Machine-learning estimates, not calculations

- cubic YIr₂(110) on a tetragonal Ir₃Si(001) substrate: ML-r2SCAN+rVV10 work of interfacial separation 4.8 J m⁻²
- Sc(0001) on Mo2C(101) (ζ-Fe2N structure): ML-r2SCAN+rVV10 (remark: this method has passed no lab check, and failed one on pairs that react) work of separation (WoS) 4.3 J m⁻²
- cubic Y₂C₃(100) on a trigonal Co₂AlSi₂(01-11) substrate: ML-r2SCAN+rVV10 work of interfacial separation 2.3 J m⁻²
- hexagonal Os(0001) on a hexagonal BeO(0001)B substrate: ML-r2SCAN+rVV10 (remark: this method failed a lab check: work of separation) work of interfacial separation 1.8 J m⁻²
- cubic SrPd₂(111) on an orthorhombic BaSiO₃(001) substrate: ML-r2SCAN+rVV10 (remark: this method failed a lab check: work of separation) work of interfacial separation 0.9 J m⁻²
- orthorhombic NdRhO₃(100) on a cubic AlSb(110) substrate: ML-r2SCAN+rVV10 work of interfacial separation 2 J m⁻²
- orthorhombic PtGe(001) on a cubic TbTe(100) substrate: ML-r2SCAN+rVV10 work of interfacial separation 1.4 J m⁻²
- Pnma Ca2Si(100) on R-3m RbNdSe2(10-14): ML-r2SCAN+rVV10 work of interfacial separation 0.9 J m⁻²
- Fm-3m ScB12(110) on Fm-3m PbS(110): ML-r2SCAN+rVV10 (remark: this method failed a lab check: work of separation) work of interfacial separation 1.8 J m⁻²
- cubic HfRu(111) on a tetragonal PbTiO₃(100) substrate: ML-r2SCAN+rVV10 (remark: this method failed a lab check: work of separation) work of interfacial separation 2.7 J m⁻²
- cubic Au(111) on an orthorhombic Pd₇Se₄(010) substrate: ML-r2SCAN+rVV10 work of interfacial separation 2 J m⁻²
- orthorhombic Sc₂Te₃(001) on a cubic ZnTe(110) substrate: ML-r2SCAN+rVV10 work of interfacial separation 0.8 J m⁻²
- orthorhombic ZrSi(010) on a rhombohedral RbNdS₂(10-11) substrate: ML-r2SCAN+rVV10 (remark: this method failed a lab check: work of separation) work of interfacial separation 0.4 J m⁻²
- hexagonal Pm(0001) on a rhombohedral Al₂O₃(0001) substrate: ML-r2SCAN+rVV10 (remark: this method failed a lab check: work of separation) work of interfacial separation 1.9 J m⁻²
- P4/mmm CoPt(001) on Fm-3m Li3Sb(111): ML-r2SCAN+rVV10 (remark: this method failed a lab check: work of separation) work of interfacial separation 2.2 J m⁻²
- P63/mmc Hf(0001) on Im-3m Cs(110): ML-r2SCAN+rVV10 work of interfacial separation 0.8 J m⁻²
- trigonal HfS₂(0001) on a tetragonal Cu₂HgSiTe₄(103) substrate: ML-r2SCAN+rVV10 work of interfacial separation 0.3 J m⁻²
- Cmcm KCuO2(010) on I-42d CuInS2(101): ML-r2SCAN+rVV10 work of interfacial separation 0.2 J m⁻²
- I-42d CuGaSe2(110) on F-43m SiGe(110): ML-r2SCAN+rVV10 work of interfacial separation 1.9 J m⁻²
- orthorhombic BaTiO₃(100) on a tetragonal PdS(001) substrate: ML-r2SCAN+rVV10 work of interfacial separation 1 J m⁻²
- cubic PrH₂(111) on a cubic Ni₃Si(110) substrate: ML-r2SCAN+rVV10 work of interfacial separation 3.1 J m⁻²
- orthorhombic Rb₂S₃(010) on a cubic MgO(100) substrate: ML-r2SCAN+rVV10 work of interfacial separation 0.4 J m⁻²
- P6/mmm TiB2(0001) on I4/mcm Ta2Si(211): ML-r2SCAN+rVV10 work of interfacial separation 5 J m⁻²
- cubic Pd(111) on a cubic Co₂MnSn(111) substrate: ML-r2SCAN+rVV10 work of interfacial separation 4.2 J m⁻²